Machine-learning estimates, not calculations

CoSn2 (101)/Sn (110) interface; ML-predicted r²SCAN+rVV10; interfacial work of separation 1.53 J m⁻²
Fe3Al2Si4 (010)/Nd2O2Te (103) interface; ML-predicted r²SCAN+rVV10 (remark: this method failed a lab check: work of separation); interfacial work of separation 1.45 J m⁻²
Pm-3m MgAu(110) on Cmcm LaRh(010); ML-predicted r²SCAN+rVV10; interfacial work of separation 1.55 J m⁻²
Pm-3m KZnF3(110) on P63mc PbI2(0001) [4H polytype]; ML-predicted r²SCAN+rVV10; interfacial work of separation 0.22 J m⁻²
NiAl (110) bonded to fluorite-type SrF2 (111); ML-predicted r²SCAN+rVV10 (remark: this method failed a lab check: a work of adhesion's change between two substrates); interfacial work of separation 0.52 J m⁻²
ThRh3 (110)/ZnRh2O4 (110) interface; ML-predicted r²SCAN+rVV10 (remark: this method failed a lab check: work of separation); interfacial work of separation 4.16 J m⁻²
Bi3Se4 (0001)/CrBr3 (0001) interface; ML-predicted r²SCAN+rVV10 (remark: this method failed a lab check: work of separation); interfacial work of separation 0.23 J m⁻²
CoAl(110) on Si-ended CoSi(111) (FeSi structure); ML-predicted r²SCAN+rVV10 (remark: this method has passed no lab check, and failed one on pairs that react); interfacial work of separation 3.74 J m⁻²
Zr5Ge3 (10-10)/Ca4Sb2O (001) interface; ML-predicted r²SCAN+rVV10 (remark: this method failed a lab check: work of separation); interfacial work of separation 1.61 J m⁻²
V3Sb (110)/TiSi2 (010) [Fddd] interface; ML-predicted r²SCAN+rVV10; interfacial work of separation 5.13 J m⁻²
Sb (0001)/TbHg (110) interface; ML-predicted r²SCAN+rVV10; interfacial work of separation 1.3 J m⁻²
hexagonal CdS (10-10)/AgCuS (100) interface; ML-predicted r²SCAN+rVV10; interfacial work of separation 0.69 J m⁻²
Ta2N (10-10)/SiTe2 (10-10) interface; ML-predicted r²SCAN+rVV10; interfacial work of separation 2.5 J m⁻²
Fm-3m Rh(110) on P6/mmm NbAu2(10-10); ML-predicted r²SCAN+rVV10; interfacial work of separation 5.99 J m⁻²
P63/mmc C(0001) on P-62m CaAgP(10-10); ML-predicted r²SCAN+rVV10 (remark: this method failed a lab check: work of separation); interfacial work of separation 0.44 J m⁻²
I-42m Cu2WS4(001) on P-3m1 Ag2BaS2(0001); ML-predicted r²SCAN+rVV10; interfacial work of separation 0.48 J m⁻²